Properties predicted by machine learning for known or invented materials (not simulated directly):

Q: What does ML-r2SCAN+rVV10 with HSE06 band edges give for copper(100) on a Ba₅Sb₄(001) substrate, lattice match 2 (remark: this method failed a lab check)?
A: The Schottky barrier to the conduction band is 0.26 eV.